Estimated by a model fitted to DFT

Within surrogate r2SCAN+rVV10, a film of NbGe2(0001) (P6_222) on HfS2(0001) (P-3m1) (remark: this method failed a lab check: work of separation) is found to have a separation work of 0.79 J m-2.
Within surrogate r2SCAN+rVV10, a film of LaSe(100) (Fm-3m) on SrNbO3(010) (Pnma) is found to have a separation work of 1.33 J m-2.
Within surrogate r2SCAN+rVV10, Im-3m Mo(100) on Pa-3 PtP2(100) (remark: this method failed a lab check: work of separation) is found to have a separation work of 3.72 J m-2.
Within surrogate r2SCAN+rVV10, a film of FeCo(110) (Pm-3m) on CuGaS2(101) (I-42d) (remark: this method failed a lab check: work of separation) is found to have a separation work of 2.05 J m-2.
Fm-3m ThSe(100) on Fm-3m Th(110) was studied in surrogate r2SCAN+rVV10, where its separation work equals 1.53 J m-2.
a film of LiPb(11-20) (R-3m) on Bi2O2Se(103) (I4/mmm) was studied in surrogate r2SCAN+rVV10 (remark: this method failed a lab check: work of separation), where its separation work equals 0.94 J m-2.
a film of NbTe4(111) (P4/mcc) on BaCu2S2(001) (Pnma) was studied in surrogate r2SCAN+rVV10 (remark: this method failed a lab check: work of separation), where its separation work equals 0.89 J m-2.
a film of Ru(0001) (P6_3/mmc) on TiS2(0001) (P-3m1) was studied in surrogate r2SCAN+rVV10 (remark: this method failed a lab check: work of separation), where its separation work equals 1.71 J m-2.
Within surrogate r2SCAN+rVV10, a film of NbIr(110) (P4/mmm) on Li2Te(111) (Fm-3m) (remark: this method failed a lab check: work of separation) is found to have a separation work of 1.21 J m-2.
Within surrogate r2SCAN+rVV10, a film of Li2CN2(101) (I4/mmm) on Fe2O3(10-11) (R-3c) is found to have a separation work of 1.11 J m-2.
a film of CuAu3(100) (Pm-3m) on CuSe2(001) (Pnnm) was studied in surrogate r2SCAN+rVV10, where its separation work equals 1.82 J m-2.
Within surrogate r2SCAN+rVV10, a film of SrPd2(100) (Fd-3m) on V3Sn(100) (Pm-3n) is found to have a separation work of 2.86 J m-2.